According to ML-r2SCAN+rVV10, a (0001)-oriented intermetallic AcAl3 surface (#194) has a workfunction of 3.39 eV.
At the ML-r2SCAN+rVV10 level, the NbNi2S3 bilayer (remark: this method failed a lab check) shows an interlayer separation energy of 0.359 J/m2.
At the ML-r²SCAN level, Ba5Cs3Fr2In5O15 (#11) shows an electron effective mass m* of 0.43 m₀.
At the ML-r2SCAN+rVV10 with HSE06 band edges level, P63/m Si3N4(10-10) on Pnma Sb2S3(100), fit 2 shows a valence band offset (Si3N4 relative to Sb2S3) of -0.83 eV.